Estimates, from a fitted model

# ML-estimated band gap [electronvolts]; ML-estimated bulk modulus B [gigapascals]; ML-estimated Debye temperature [kelvin]; ML-estimated T_m [K]
Sr3W3ClO8 | 0.82, 131, 360, 1800
YbSc2Se4 | 1.16, 67, 260, 1800
K4As3 | 0.83, 19.2, 200, 930
Pb0.31Ge0.3S0.7Te0.69 | 1.01, 30.1, 170, 900
B6As0.4Pb0.6 | 1.95, 145, 680, 2000
Al4SiO4 | 3.59, 114, 630, 1700
Ti0.985V0.015O2 | 3.18, 210, 750, 2100
Cu1.92Zn0.98Ge0.18Si0.7225Sn0.1275Se4 | 1.72, 69, 270, 1200